Surrogate-model predictions for possibly hypothetical materials (not calculations)

Task: estimate the ML-r²SCAN+rVV10 with HSE06 band edges result for a film of AuSn4(001) on YInO3(10-10) (remark: this method failed a lab check).
Answer: Schottky barrier to the conduction band 0.40 eV

Q: What does ML-r²SCAN+rVV10 with HSE06 band edges give for P-3m1 SrMg2Bi2(0001) on I-42m Zr3GeO8(103)?
A: The valence band offset (SrMg2Bi2 relative to Zr3GeO8) is 4.11 eV.